ML-r2SCAN predicts that the Mn-Fe-Pt compound Mn2FePt5 (Pmmn, #59) has a plasma frequency of 3.45 eV. ML-r2SCAN gives the Zn-Rh-Pt compound Zn2Rh3Pt2 (Cmmm, #65) a plasma frequency of 5.10 eV. ML-r2SCAN predicts that CoPd5 (Cmmm) has a plasma frequency of 5.71 eV. ML-r2SCAN gives AuSbP2 (I-42d, #122) a plasma frequency of 1.67 eV.